crystal & space group & system & functional & phonon frequency at which cumulative κ$_{lat}$ reaches 90% of the total [cm-1] \\
\hline
K$_{6}$Li$_{2}$Al$_{3}$AgBr$_{18}$ & P$\bar{1}$, No. 2 & at 300 K & ML-r²SCAN & 93 \\
BaMgOS & Cmcm, No. 63 & at 300 K & ML-r²SCAN & 282 \\